Surrogate-model predictions

crystal	symmetry	case	functional	remark	(-/2-) thermodynamic transition level above the valence band edge [eV]
monoclinic HfO2	P21/c	In on Hf's site next to K on Hf's site	ML-predicted HSE06	shallow levels aren't counted	1.28